Surrogate-model predictions

With surrogate HSE06, we obtain for the As_O-Mg_Ge pair in quartz-type GeO2 (remark: shallow levels aren't counted) a transition level below conduction band (-1/-2) of 0.65 eV.
Calculations on Cl on O's site next to interstitial O in sapphire (Al2O3) with ML-estimated HSE06 (remark: shallow levels aren't counted) yield a +3/+2 transition level relative to the CBM (downward) of 7.96 eV.